Machine-learning estimates, not calculations

compound & functional & remark & work of separation [J/m²] \\
\hline
cubic TaC(100) deposited on rhombohedral MgPSe$_{3}$(0001) & estimated r2SCAN+rVV10 & this method failed a lab check: work of separation & 0.65 \\
tetragonal NbAs(001) deposited on tetragonal WSi$_{2}$(001) & estimated r2SCAN+rVV10 & - & 4.49 \\
Ti(0001) on B-terminated aluminium diboride-structured AlB$_{2}$(0001) & estimated r2SCAN+rVV10 & this method has passed no lab check, and failed one on pairs that react & 6.42 \\
hexagonal WC(10-10)/cubic Rb2PtCl6(111) & estimated r2SCAN+rVV10 & this method failed a lab check: work of separation & 0.29 \\
413 MAX phase AlTi$_{4}$N$_{3}$(0001) deposited on B3 BeTe(111)B & estimated r2SCAN+rVV10 & this method failed a lab check: work of separation & 2.4 \\
orthorhombic TaNi$_{3}$(010) deposited on hexagonal CrSb(10$\bar{1}$0) & estimated r2SCAN+rVV10 & - & 3.5 \\
Pm-3m NdCd(100) on Fm-3m MgO(100) & estimated r2SCAN+rVV10 & this method failed a lab check: work of separation & 0.78 \\
rhombohedral SrZrN$_{2}$(10$\bar{1}$4) deposited on monoclinic NdCuS$_{2}$(001) & estimated r2SCAN+rVV10 & - & 0.94 \\
monoclinic LaNbO$_{4}$(110) deposited on cubic Ge(111) & estimated r2SCAN+rVV10 & - & 0.83 \\
Al(111) on fluorite-structured NiSi$_{2}$(110) & estimated r2SCAN+rVV10 & this method has passed no lab check, and failed one on pairs that react & 2.02 \\
cubic TiRu(111) deposited on cubic TiN(100) & estimated r2SCAN+rVV10 & - & 2.64 \\
P63/mmc Ti(0001) on Pm-3m ZrIr3(100) & estimated r2SCAN+rVV10 & - & 6.76 \\
CuZn(110) on Ca-terminated orthorhombic perovskite-structured CaZrO$_{3}$(010) & estimated r2SCAN+rVV10 & this method failed a lab check: a work of adhesion's change between two substrates & 1.01 \\
cubic TiW(100) [bcc (100)] deposited on rhombohedral AgInO$_{2}$(01$\bar{1}$2) & estimated r2SCAN+rVV10 & this method failed a lab check: work of separation & 3.56 \\
tetragonal InGaP$_{2}$(112) [zincblende (110)] deposited on tetragonal InGaSb$_{2}$(100) [zincblende (110)] & estimated r2SCAN+rVV10 & - & 0.71 \\
cubic Nb$_{3}$Sn(111) deposited on fcc Cu(100) & estimated r2SCAN+rVV10 & - & 3.15 \\
cubic YZn(110) deposited on body-centered cubic V(110) & estimated r2SCAN+rVV10 & - & 3.17 \\
α-Al(100) deposited on trigonal TiTe$_{2}$(0001) & estimated r2SCAN+rVV10 & - & 0.55 \\
tetragonal Mo$_{2}$N(001) deposited on cubic ZnGa$_{2}$O$_{4}$(100) & estimated r2SCAN+rVV10 & this method failed a lab check: work of separation & 2.53 \\
body-centered cubic Na(110) deposited on bct In(001) & estimated r2SCAN+rVV10 & - & 0.96 \\
cubic Nb$_{3}$Sn(110) deposited on rhombohedral B$_{6}$As(10$\bar{1}$1) & estimated r2SCAN+rVV10 & this method failed a lab check: work of separation & 5.2 \\
tetragonal BiOF(001) deposited on monoclinic NdS$_{2}$(100) & estimated r2SCAN+rVV10 & - & 0.7 \\
NiAl(110) on lithium niobate-structured LiNbO$_{3}$(11$\bar{2}$0) & estimated r2SCAN+rVV10 & this method failed a lab check: a work of adhesion's change between two substrates & 0.89 \\
cubic YN(100) deposited on cubic BaSe(100) & estimated r2SCAN+rVV10 & - & 0.54 \\
trigonal CaMg$_{2}$Bi$_{2}$(10$\bar{1}$1) deposited on trigonal SrMg$_{2}$Sb$_{2}$(10$\bar{1}$1) & estimated r2SCAN+rVV10 & - & 1.01 \\
Pm-3m VTc(100) on I4/mmm In(001) & estimated r2SCAN+rVV10 & - & 3.42 \\
cubic PtSn$_{2}$(111) deposited on hexagonal Nb$_{2}$AlC(0001) & estimated r2SCAN+rVV10 & - & 2.93 \\
α-Al(111) deposited on K2NiF4-type Ba$_{2}$ZrS$_{4}$(001) & estimated r2SCAN+rVV10 & this method failed a lab check: work of separation & 0.76 \\
tetragonal NbPd$_{3}$(112) deposited on hexagonal Ti(10$\bar{1}$0) & estimated r2SCAN+rVV10 & - & 4.3 \\
B32 LiGa(110) deposited on rhombohedral KLaO$_{2}$(10$\bar{1}$4) & estimated r2SCAN+rVV10 & this method failed a lab check: work of separation & 0.71 \\
Fm-3m Ag(100) on Fm-3m SrF2(110) & estimated r2SCAN+rVV10 & this method failed a lab check: work of separation & 0.47 \\
fcc Cu(100) deposited on cubic Hg$_{3}$S$_{2}$Cl$_{2}$(100) & estimated r2SCAN+rVV10 & this method failed a lab check: work of separation & 1.52 \\